Machine-learning estimates, not calculations

## R-3m HgIn(11-20) on R-3 CaMgC2O6(10-14)
ML-r2SCAN+rVV10 results
remark: this method failed a lab check: work of separation
work of separation W_sep: 0.36 J m⁻²

## Sb₂Se₃(100)/Ag₂SO₄(011)
ML-r2SCAN+rVV10 results
work of separation W_sep: 0.47 J m⁻²

## Nb₅Si₃(100)/Ni₃C(101̄4)
ML-r2SCAN+rVV10 results
work of separation W_sep: 4.68 J m⁻²

## Mo₂GaC(0001)/BaNiO₃(101̄0)
ML-r2SCAN+rVV10 results
remark: this method failed a lab check: work of separation
work of separation W_sep: 2.5 J m⁻²

## Ti₃InN(111)/PrMg₂(111)
ML-r2SCAN+rVV10 results
work of separation W_sep: 2.61 J m⁻²

## Ag(100)/Nb₃Au(110)
ML-r2SCAN+rVV10 results
work of separation W_sep: 2.93 J m⁻²

## Ce(001)–AlN(112̄0) interface
ML-r2SCAN+rVV10 results
remark: this method failed its lab check
work of separation W_sep: 2.17 J m⁻²

## Cu₂O(111)/RbSmO₂(0001)
ML-r2SCAN+rVV10 results
work of separation W_sep: 0.52 J m⁻²